Estimates for ideal, clean interfaces

Crystal & Method & Remark & Ideal work of separation [J/m2] \\
\hline
Ca₃WO₆(101̄) (P2₁/c)/Sr₂Nb₂O₇(010) (Cmc2₁) junction & ML-predicted r2SCAN+rVV10 & - & 1.1 \\
Hf(0001) (P6₃/mmc)/NbTe₂(201̄) (C2/m) junction & ML-predicted r2SCAN+rVV10 & - & 2.09 \\
Cr₃C₂(001) (Pnma)/GdScO₃(100) (Pnma) junction & ML-predicted r2SCAN+rVV10 & this method failed a lab check: work of separation & 2.28 \\
Sn(100) in contact with C(111) (diamond type) & ML-predicted r2SCAN+rVV10 & this method failed its lab check & 0.48 \\
Pm-3m TiRe(110) on Pnma LaCrO3(100) & ML-predicted r2SCAN+rVV10 & this method failed a lab check: work of separation & 3.23 \\
KrF₂(112) (I4/mmm)/NiTiO₃(0001) (R3̄) junction & ML-predicted r2SCAN+rVV10 & - & 1.22 \\
RhTe(101̄1) (P6₃/mmc)/Bi(011̄5) (R3̄m) junction & ML-predicted r2SCAN+rVV10 & - & 1.3 \\
Fm-3m HoS(100) on I-42m Cu2CdSnS4(001) & ML-predicted r2SCAN+rVV10 & this method failed a lab check: work of separation & 1.29 \\
Pm-3m VIr3(111) on Fd-3m Si(100) & ML-predicted r2SCAN+rVV10 & this method failed a lab check: work of separation & 3.63 \\
YRh₂(110) (Fd3̄m)/ZnSnSb₂(110) (I4̄2d) junction & ML-predicted r2SCAN+rVV10 & this method failed a lab check: work of separation & 2.57 \\
Ba₂ZnAs₂(110) (Ibam)/PbTi₃O₇(001) (P2₁/m) junction & ML-predicted r2SCAN+rVV10 & - & 0.9 \\
Sr₃SnO(100) (Pm3̄m)/VTc(111) (Pm3̄m) junction & ML-predicted r2SCAN+rVV10 & - & 2.36 \\
Pnma Ir3Si4(100) on P3121 GeO2(10-10) & ML-predicted r2SCAN+rVV10 & this method failed a lab check: work of separation & 2.8 \\
Co(0001) on Ta2C(0001) (anti-CdI2 structure) & ML-predicted r2SCAN+rVV10 & this method has passed no lab check, and failed one on pairs that react & 5.59 \\
Hf(0001) (P6₃/mmc)/CuS₂(110) (Pa3̄) junction & ML-predicted r2SCAN+rVV10 & - & 4.77 \\
HgF₂(111) (Fm3̄m)/MoTe₂(0001) (P6₃/mmc) junction & ML-predicted r2SCAN+rVV10 & - & 0.54 \\
Zr(0001) (P6₃/mmc)/CrO₂(100) (P4₂/mnm) junction & ML-predicted r2SCAN+rVV10 & - & 5.29 \\
Fm-3m PbTe(100) on R-3m MgCN2(01-12) & ML-predicted r2SCAN+rVV10 & - & 0.3 \\
NiTe₂(0001) (P3̄m1)/Na(111) (Im3̄m) junction & ML-predicted r2SCAN+rVV10 & - & 1.05 \\
BaNbO₃(100) (Pm3̄m)/TiSb₂(110) (I4/mcm) junction & ML-predicted r2SCAN+rVV10 & - & 1.37 \\
HoMg(100) (Pm3̄m)/MnIr(112) (P4/mmm) junction & ML-predicted r2SCAN+rVV10 & - & 3.63 \\
Pnma YCuS2(100) on I4/mmm Sr2TiO4(001) & ML-predicted r2SCAN+rVV10 & - & 0.51 \\
I4/mmm ZrH2(112) on C2/m TaSb2(10-1) & ML-predicted r2SCAN+rVV10 & - & 1.53 \\
TiAl(110) (P4/mmm)/CaMg₂Sb₂(0001) (P3̄m1) junction & ML-predicted r2SCAN+rVV10 & this method failed a lab check: work of separation & 1.36 \\
TmTl(110) (Pm3̄m)/NdCd(110) (Pm3̄m) junction & ML-predicted r2SCAN+rVV10 & - & 2.13 \\
Ge(110) (Fd3̄m)/CoAl₂O₄(110) (Fd3̄m) junction & ML-predicted r2SCAN+rVV10 & - & 1.44 \\
Ar(111) (Fm3̄m)/ZrO₂(101) (P4₂/nmc) junction & ML-predicted r2SCAN+rVV10 & - & 0.19 \\
Li(100) (Im3̄m)/Nb₂Se(001) (C2/m) junction & ML-predicted r2SCAN+rVV10 & - & 1.23 \\
Pd₄Se(001) (P4̄2₁c)/Co(111) (Fm3̄m) junction & ML-predicted r2SCAN+rVV10 & - & 3.2 \\
Fm-3m Co2MnAl(111) on I4122 CdAs2(100) & ML-predicted r2SCAN+rVV10 & this method failed a lab check: work of separation & 2.48 \\
SnO₂(100) (P4₂/mnm)/In₂Si₂O₇(010) (C2/m) junction & ML-predicted r2SCAN+rVV10 & - & 0.95 \\
HfO₂(111) (P2₁/c)/BiS₂(101̄) (C2/m) junction & ML-predicted r2SCAN+rVV10 & - & 0.98 \\